Machine-learning estimates, not calculations

Q: What does ML-estimated HSE06 give for diffusion of interstitial hafnium in bixbyite scandium sesquioxide (space group No. 206) (q=+4)?
A: The migration barrier is 2.17 eV.

Q: What does ML-estimated HSE06 give for interstitial lithium paired with a native gallium interstitial in zinc-blende gallium monoarsenide (remark: shallow levels aren't counted)?
A: The transition level below conduction band (+4/+2) is 1.31 eV.

Task: estimate the ML-predicted HSE06 result for interstitial hydrogen paired with nitrogen incorporated on the oxygen sublattice in ceria (ceric oxide).
Answer: binding energy (positive if they attract) (Fermi level at mid-gap) 1.01 eV

Q: What does ML-HSE06 give for diffusion of interstitial chromium in zinc-blende ZnSe (space group No. 216) (q=+1)?
A: The migration barrier is 0.56 eV.

Task: estimate the surrogate HSE06 result for As on Ge's site next to a vacancy of Ge in zinc-blende SiGe (space group F-43m) (an ordered alloy) (remark: shallow levels aren't counted).
Answer: transition level above valence band (+1/0) 0.16 eV

Q: What does ML-predicted HSE06 give for selenium incorporated on the arsenic sublattice paired with molybdenum incorporated on the gallium sublattice in CuAu-I ordered In<sub>0.5</sub>Ga<sub>0.5</sub>As (space group No. 115) (an ordered alloy) (remark: shallow levels aren't counted)?
A: The transition level above valence band (+2/+1) is 0.09 eV.

Q: What does estimated r2SCAN give for carbon-vacancy-assisted migration of carbon-site indium in 4H-carborundum (space group No. 186) (q=-2)?
A: The migration barrier is 4.85 eV.

Q: What does ML-HSE06 give for a native gallium interstitial paired with lithium incorporated on the gallium sublattice in wurtzite gallium mononitride?
A: The binding energy (positive if they attract) (between neutral defects) is 7.82 eV.

Q: What does ML-estimated HSE06 give for F on O's site next to Fe on Sn's site in rutile SnO2 (space group P42/mnm)?
A: The binding energy (positive if they attract) (Fermi level at the valence band's top) is -0.47 eV.

Q: What does estimated HSE06 give for antisite silicon on the zirconium sublattice paired with lithium incorporated on the silicon sublattice in tetragonal zirconium(IV) silicate (space group No. 141) (remark: shallow levels aren't counted)?
A: The transition level above valence band (-1/-2) is 2.43 eV.

Task: estimate the ML-estimated HSE06 result for tellurium incorporated on the oxygen sublattice paired with iron incorporated on the gallium sublattice in beta-gallium sesquioxide.
Answer: binding energy (positive if they attract) (Fe_Ga(0) + Te_O(+2) → Fe_Ga–Te_O(+2)) 0.38 eV

Task: estimate the ML-predicted HSE06 result for interstitial nitrogen paired with interstitial chromium in elemental silicon-I.
Answer: binding energy (positive if they attract) (Fermi level at the conduction band's bottom) 1.89 eV

Task: estimate the estimated r2SCAN result for diffusion of interstitial nitrogen in cuprite red copper oxide (space group No. 224) (q=+3).
Answer: migration barrier 0.97 eV

Task: estimate the ML-HSE06 result for a native oxygen interstitial paired with zirconium incorporated on the strontium sublattice in antiferrodistortive strontium titanium trioxide (remark: shallow levels aren't counted).
Answer: transition level above valence band (+3/+2) 0.69 eV

Task: estimate the ML-predicted HSE06 result for Te on Ge's site next to interstitial Cr in diamond-cubic Ge (space group Fd-3m) (remark: shallow levels aren't counted).
Answer: transition level below conduction band (+2/+1) 0.14 eV

Task: estimate the ML-r2SCAN result for diffusion of interstitial tungsten in zinc-blende ZnS (space group No. 216) (q=+6).
Answer: migration barrier 2.26 eV

Q: What does ML-predicted HSE06 give for interstitial Li next to interstitial Zn in wurtzite ZnO (space group P63mc)?
A: The binding energy (positive if they attract) (Fermi level at the valence band's top) is -0.82 eV.

Q: What does estimated HSE06 give for P on O's site next to a vacancy of O in monoclinic ZrO2 (space group P21/c) (remark: shallow levels aren't counted)?
A: The transition level above valence band (+8/+7) is 0 eV.

Task: estimate the surrogate HSE06 result for the yttrium vacancy paired with magnesium incorporated on the yttrium sublattice in bixbyite yttrium sesquioxide (remark: shallow levels aren't counted).
Answer: transition level above valence band (-1/-2) 1.99 eV

Q: What does surrogate HSE06 give for diffusion of interstitial barium in corundum aluminum(III) oxide (space group No. 167) (q=+2)?
A: The migration barrier is 3.3 eV.

Q: What does ML-predicted HSE06 give for Fe on B's site next to Li on B's site in cubic BAs (space group F-43m)?
A: The binding energy (positive if they attract) (Fe_B(-1) + Li_B(-2) → Fe_B–Li_B(-3)) is -0.71 eV.

Q: What does surrogate HSE06 give for Mg on Si's site next to Y on Si's site in β-Si3N4 (space group P63/m) (remark: shallow levels aren't counted)?
A: The transition level above valence band (+1/0) is 0.36 eV.

Q: What does ML-predicted HSE06 give for Se on S's site next to Te on S's site in 2H-MoS2 (space group P63/mmc)?
A: The binding energy (positive if they attract) (Fermi level at the valence band's top) is -0.11 eV.

Task: estimate the estimated HSE06 result for tungsten incorporated on the hafnium sublattice paired with strontium incorporated on the hafnium sublattice in monoclinic ordered Hf<sub>0.5</sub>Zr<sub>0.5</sub>O<sub>2</sub> (space group No. 7) (an ordered alloy).
Answer: binding energy (positive if they attract) (Sr_Hf(-2) + W_Hf(0) → Sr_Hf–W_Hf(-2)) 0.12 eV

Q: What does estimated HSE06 give for nitrogen incorporated on the oxygen sublattice paired with gallium incorporated on the hafnium sublattice in hafnon (hafnium(IV) silicate)?
A: The binding energy (positive if they attract) (Ga_Hf(-1) + N_O(-1) → Ga_Hf–N_O(-2)) is -0.18 eV.

Task: estimate the surrogate HSE06 result for diffusion of interstitial chromium in bulk 2H-tungsten(IV) selenide (space group No. 194) (q=0).
Answer: migration barrier 1.06 eV

Q: What does estimated HSE06 give for interstitial fluorine paired with interstitial cobalt in monoclinic hafnium(IV) oxide (space group No. 14)?
A: The binding energy (positive if they attract) (Co_i(+1) + F_i(-1) → Co_i–F_i(0)) is 0.54 eV.

Task: estimate the surrogate HSE06 result for phosphorus incorporated on the silicon sublattice paired with potassium incorporated on the silicon sublattice in low quartz (silicon(IV) oxide).
Answer: binding energy (positive if they attract) (K_Si(-1) + P_Si(+1) → K_Si–P_Si(0)) 2.09 eV

Q: What does ML-HSE06 give for tin incorporated on the germanium sublattice paired with nitrogen incorporated on the oxygen sublattice in α-quartz germanium(IV) oxide (space group No. 152) (remark: shallow levels aren't counted)?
A: The transition level above valence band (+3/+2) is 0.45 eV.

Q: What does ML-HSE06 give for nitrogen incorporated on the oxygen sublattice paired with lithium incorporated on the beryllium sublattice in wurtzite beryllium monoxide (space group No. 186)?
A: The binding energy (positive if they attract) (Li_Be(0) + N_O(+1) → Li_Be–N_O(+1)) is 1.88 eV.

Task: estimate the surrogate HSE06 result for In on Zn's site next to interstitial Cu in ZnTe (space group F-43m) (remark: shallow levels aren't counted).
Answer: transition level above valence band (+2/0) 1.54 eV

Task: estimate the ML-predicted HSE06 result for diffusion of interstitial vanadium in ordered crystalline indium gallium zinc oxide (space group No. 10) (q=+3).
Answer: migration barrier 1.15 eV